Machine-learning estimates, not calculations

Within estimated r²SCAN+rVV10, TlInSe₂(211) covered by TiC(100) (remark: this method failed a lab check: work of separation) is found to have an ideal work of separation (W_sep) of 0.6 J m⁻². PtCoO₂(01-12) covered by CuS(0001) was studied in estimated r²SCAN+rVV10, where its ideal work of separation (W_sep) equals 1.1 J m⁻². AgInSe₂(101) covered by AlP(110) was studied in estimated r²SCAN+rVV10, where its ideal work of separation (W_sep) equals 0.6 J m⁻². orthorhombic BaTiO₃(100) covered by MnAl(001) was studied in estimated r²SCAN+rVV10 (remark: this method failed a lab check: work of separation), where its ideal work of separation (W_sep) equals 2.7 J m⁻². TiPtGe(110) covered by V₃B₂(110) was studied in estimated r²SCAN+rVV10 (remark: this method failed a lab check: work of separation), where its ideal work of separation (W_sep) equals 4.8 J m⁻². TiTc(111) covered by LaGa₂(0001) was studied in estimated r²SCAN+rVV10, where its ideal work of separation (W_sep) equals 4.4 J m⁻². a La(001) coating on SrO(001) was studied in estimated r²SCAN+rVV10 (remark: this method failed a lab check: a work of adhesion's change between two substrates), where its separation work equals 1 J m⁻². Mo(110) covered by IrSi(010) was studied in estimated r²SCAN+rVV10, where its ideal work of separation (W_sep) equals 4.5 J m⁻². Within estimated r²SCAN+rVV10, CaF₂(111) covered by Bi₃Se₄(0001) (remark: this method failed a lab check: work of separation) is found to have an ideal work of separation (W_sep) of 0.2 J m⁻². Within estimated r²SCAN+rVV10, Pmc21 ScAlN2(010) [wurtzite (10-10)] on Fm-3m PbF2(110) is found to have an ideal work of separation (W_sep) of 1.7 J m⁻². Within estimated r²SCAN+rVV10, LuRh₂(110) covered by Ti₂O(01-11) is found to have an ideal work of separation (W_sep) of 3.7 J m⁻². Within estimated r²SCAN+rVV10, YCrO₃(100) covered by RbIO₃(11-20) is found to have an ideal work of separation (W_sep) of 1 J m⁻². Within estimated r²SCAN+rVV10, InS(010) covered by TiB(101) (remark: this method failed a lab check: work of separation) is found to have an ideal work of separation (W_sep) of 3.7 J m⁻². Within estimated r²SCAN+rVV10, P6/mmm SrPd5(0001) on C2/m CuNbO3(021) (remark: this method failed a lab check: work of separation) is found to have an ideal work of separation (W_sep) of 1.5 J m⁻². Within estimated r²SCAN+rVV10, P-6m2 TaN(10-10) on Im-3m V(100) is found to have an ideal work of separation (W_sep) of 4.7 J m⁻². SrMg₂Sb₂(10-11) covered by TiSi₂(010) (Fddd) was studied in estimated r²SCAN+rVV10 (remark: this method failed a lab check: work of separation), where its ideal work of separation (W_sep) equals 1.1 J m⁻². Within estimated r²SCAN+rVV10, a Ni(001) coating on Mo₂B(101) (remark: this method has passed no lab check, and failed one on pairs that react) is found to have a separation work of 4.7 J m⁻². Within estimated r²SCAN+rVV10, Al(111) on Al2SiO5(001) (andalusite structure) (remark: this method failed a lab check: a work of adhesion's change between two substrates) is found to have a separation work of 0.8 J m⁻². TaB₂(10-12) covered by Tb(10-11) was studied in estimated r²SCAN+rVV10, where its ideal work of separation (W_sep) equals 3.9 J m⁻². Nb₃B₄(001) covered by Bi₂Ru₂O₇(100) was studied in estimated r²SCAN+rVV10, where its ideal work of separation (W_sep) equals 4 J m⁻². Within estimated r²SCAN+rVV10, Mg(0001) on LaAlO3(10−10) (rhombohedral perovskite structure) (remark: this method failed a lab check: a work of adhesion's change between two substrates) is found to have a separation work of 0.9 J m⁻². a CuZn(110) coating on LiAlO₂(100) was studied in estimated r²SCAN+rVV10 (remark: this method failed a lab check: a work of adhesion's change between two substrates), where its separation work equals 0.5 J m⁻². Within estimated r²SCAN+rVV10, P63/mmc Ru(0001) on Pnnm OsAs2(010) (remark: this method failed a lab check: work of separation) is found to have an ideal work of separation (W_sep) of 3.2 J m⁻². Within estimated r²SCAN+rVV10, I4/m Ti5Se4(110) on Cmcm YGe(111) is found to have an ideal work of separation (W_sep) of 1.1 J m⁻².